These calculated values have been blurred a little, so none is exact.

For the transition level above valence band (+1/0) for a defect pair of substitutional Se on the S site and substitutional F on the S site in molybdenite (MoS2) (P63/mmc) (remark: F_S–Se_S(0) has its parts in two layers), the approximate DFT-r2SCAN value is about 0.13 eV.
The approximate r2SCAN+rVV10 result for the work of separation of a Na2O(110) (Fm-3m)/La2Zr2O7(110) (Fd-3m) junction is about 1.62 J/m².
With the approximate HSE06 + SOC functional, the hole barrier from the first layer into the second for the interface of AlGaN (Al content 68.75%) with AlN, pseudomorphic on AlN(0001) (remark: this method failed a lab check: barrier for holes) works out to about -0.09 eV.
The approximate DFT-HSE06 result for the metastable transition level above valence band (+3/+2) of a defect pair of the Li interstitial and substitutional C on the O site in β-Ga2O3 (C2/m) (remark: the host may rearrange around C_O–Li_i(+3)) is about 2.26 eV.
The entry for C on Ga's site in wurtzite GaN (P63mc) records the approximate DFT-HSE06 transition level below conduction band (+2/+1) as 2.22 eV.
In the approximate DFT-HSE06 description of Se in place of N at the interface of Al0.25Ga0.75N on GaN(0001) (2.85×10¹⁴ per cm²), the segregation energy (from the interior of Al0.25Ga0.75N) is about -0.1 eV.
Here the valence band offset (Ge less Si) for the interface of Ge on Si(111) is given by approximate DFT-HSE06 as 1.00 eV.
Applied to substitutional Sn on Ge or Si sites at the Ge/Si(001) interface (0.84×10¹⁴ atoms/cm²), approximate DFT-r2SCAN gives the segregation energy (from the interior of Ge) as about 0.0 eV.
The approximate DFT-HSE06 result for the binding energy (positive if they attract) (between neutral defects) of a defect pair of a P substitutional and an As substitutional in diamond cubic Si is about -0.18 eV.
The hole barrier obtained with approximate r2SCAN+rVV10 with HSE06 band edges for the Td-WTe2/1L-arsenene contact (remark: this method failed a lab check: a barrier's change between two contacts, against spectra) is about 1.16 eV.
The approximate DFT-HSE06 prediction for the binding energy (positive if they attract) (between neutral defects) of a defect pair of an In vacancy and substitutional Al on the Ga site in InGaZnO4 (P2/m, compositionally ordered alloy) (remark: the host may rearrange around Al_Ga–v_In(0); Al_Ga–v_In can rearrange into a lower defect; the host may rearrange around v_In(0)) is 0.44 eV.
